According to ML-r2SCAN, quasi-harmonic to first order, ZrGe3O8 (Immm) has an αV/3 at room temperature (r2SCAN) of 5.6 ppm/K.
According to ML-r2SCAN, Mg4PdAg (No. 123) has a r2SCAN plasma frequency of 6.91 eV.
At the ML-r2SCAN+rVV10 with HSE06 band edges level, a film of molybdenum diselenide (0001) on hafnium triselenide (001) shows a VBO (MoSe2 − HfSe3) of 0.31 eV.
At the ML-r2SCAN, quasi-harmonic to first order level, La2Ni4Ga5 (No. 69) shows an αV/3 at room temperature (r2SCAN) of 13.3 ppm/K.
At the ML-HSE06 + spin-orbit coupling level, InAlP (In content 68.75%)/AlAsSb (Sb content 62.5%), (001) orientation, at the in-plane lattice constant of InP (remark: this method failed a lab check) shows a VBO (In0.6875Al0.3125P − AlAs0.375Sb0.625) of -0.65 eV.
At the ML-r2SCAN+rVV10 level, amorphous Si60Ni27In13 oxynitride with 33% N (remark: a learned potential made the glass) shows a per-atom formation energy of -1.93 eV per atom.
At the ML-QSGW level, Cu2ZnGeTe3S (Cm) shows a predicted electronic band gap of 0.68 eV.
At the ML-HSE06 level, Ga2Ge2O7 (No. 15) shows an ε∞ of 3.15.
According to ML-HSE06 + spin-orbit coupling, InAlP (In content 87.5%)/In0.125Ga0.875As0.3125Sb0.6875, (001) orientation, at the in-plane lattice constant of InP (remark: this method failed a lab check) has a VBO (In0.875Al0.125P − In0.125Ga0.875As0.3125Sb0.6875) of -1.10 eV.
At the ML-r2SCAN+rVV10 level, amorphous Ga30P29Ge21Sb20 oxide (remark: a learned potential made the glass) shows an E of 61 GPa.
According to ML-r2SCAN+rVV10, Sr3Be2HgPt3S12 (No. 25) (remark: without LO-TO splitting) has an ω_max(Γ) of 614 cm^-1.
According to ML-r2SCAN with HSE06 band edges, a Va(O) center in CaAg2HfO4 (No. 57) (defect formation energy minimized over growth conditions) (remark: further charges may be stable) has a defect formation energy with EF halfway between the VBM and CBM of 3.21 eV.
According to ML-HSE06 + spin-orbit coupling, In0.5625Al0.3125Ga0.125As/AlAsSb (Sb content 25%), (001) orientation, at the in-plane lattice constant of InP (remark: this method failed a lab check) has a CBO (AlAs0.75Sb0.25 − In0.5625Al0.3125Ga0.125As) of 0.43 eV.
At the ML-r2SCAN level, LaSc on amorphous SiO2 (remark: a learned potential made the glass) shows an unrelaxed interfacial separation energy per unit area of 3.11 J m⁻².
At the ML-r2SCAN level, Hf2MgZn3O8 (P4122) shows an ε∞ of 3.93.
According to ML-r2SCAN, amorphous La47As45Ti8 oxynitride with 40% N (remark: a learned potential made the glass) has a ΔE_form of -2.16 eV per atom.
According to ML-r2SCAN, the Al–V exchange defect in AlV3O9 (No. 15) (charge: 0) has an E_f (close antisite pair) of 1.93 eV.
At the ML-PBEsol level, MgCoIn (No. 131) shows an electron-phonon resistivity at 300 K of 40.2 micro-ohm cm.
According to ML-r2SCAN with HSE06 band edges, a Cl(O) center in Ga2GeO5 (No. 63) (defect formation energy minimized over growth conditions) (remark: further charges may be stable) has a defect formation energy with EF halfway between the VBM and CBM of 1.30 eV.
According to ML-r2SCAN, the (001) surface of Cr26Mo9Ir13 (No. 1) has a surface energy σ of 2.55 J m⁻².
At the ML-r2SCAN level, Sc2IrCd (No. 47) shows an ωp of 4.59 eV.
At the ML-r2SCAN+rVV10 level, amorphous 30.8Sc2O3·19.5La2O3·39.1SrO·10.5MgO (remark: a learned potential made the glass) shows an E of 87 GPa.
At the ML-r2SCAN level, CsRh2Ta2Ga2As2 (P-4m2) shows a modulus of elasticity in shear of 28.4 GPa.
According to ML-r2SCAN, quasi-harmonic to first order, Li4ZrMo2As2S5 (P-1) has an αV/3 at room temperature (r2SCAN) of 16.0 ppm/K.
At the ML-r2SCAN level, the (11-20) surface of Nd3HoZr4O14 (No. 166) shows a surface energy σ of 1.35 J m⁻².
At the ML-RPBE level, the (221) surface of ZrC (Fm-3m) shows a RPBE adsorption energy of H of -0.76 eV.
At the ML-r2SCAN+D3 level, amorphous Ge15Si15S70 (remark: a learned potential made the glass) shows a ΔE_form of -0.40 eV per atom.
At the ML-r2SCAN+rVV10 level, the molybdenum mononitride (10-10)/RbSmO2(10-14) interface (remark: this method failed a lab check) shows a work of separation W_sep of 1.37 J m⁻².
At the ML-r2SCAN with hybrid band edges level, the amorphous La0.6Si0.4O1.24N0.31/molybdenum diselenide monolayer insulator-semiconductor interface (remark: a learned potential made the glass; this method failed a lab check) shows a conduction-band offset ΔEc (La0.6Si0.4O1.24N0.31 relative to MoSe2) of 2.83 eV.
According to ML-r2SCAN, LaPt2Si2 (No. 139) has a modulus of elasticity in shear of 56 GPa.
At the ML-r2SCAN level, Al12Ga5Fe2Ir3Au3 (No. 176) shows an ωp of 2.79 eV.
At the ML-r2SCAN level, the (150) surface of ZrSi2-type hafnium digermanide shows an E_vac − EF of 4.41 eV.